Tl(0001)–single-layer HfS₂ interface
functional: ML-r²SCAN+rVV10
unrelaxed work of separation: 0.6 J/m²

monolayer SnO on Ti(11-20)
functional: ML-r²SCAN+rVV10
unrelaxed work of separation: 3.0 J/m²

Ir(111)–single-layer h-BN interface
functional: ML-r²SCAN+rVV10
unrelaxed work of separation: 0.4 J/m²

Al(110)–single-layer GaS interface
functional: ML-r²SCAN+rVV10
unrelaxed work of separation: 0.3 J/m²

Zn(101̄0)–single-layer TiS₃ interface
functional: ML-r²SCAN+rVV10
unrelaxed work of separation: 0.5 J/m²

IrO₂(110)–single-layer antimonene interface
functional: ML-r²SCAN+rVV10
unrelaxed work of separation: 2.4 J/m²

VS₂–single-layer PdS₂ interface
functional: ML-r²SCAN+rVV10
unrelaxed work of separation: 0.3 J/m²

IrO₂(110)–single-layer Sb₂Te₃ interface
functional: ML-r²SCAN+rVV10
unrelaxed work of separation: 1.4 J/m²

Pd(111)–single-layer PbI₂ interface
functional: ML-r²SCAN+rVV10
unrelaxed work of separation: 1.1 J/m²

In(001)–single-layer GaTe interface
functional: ML-r²SCAN+rVV10
unrelaxed work of separation: 0.3 J/m²

Al(110)–single-layer ZrSe₃ interface
functional: ML-r²SCAN+rVV10
unrelaxed work of separation: 1.3 J/m²

CuZn(110)–single-layer MoSe₂ interface
functional: ML-r²SCAN+rVV10
unrelaxed work of separation: 0.7 J/m²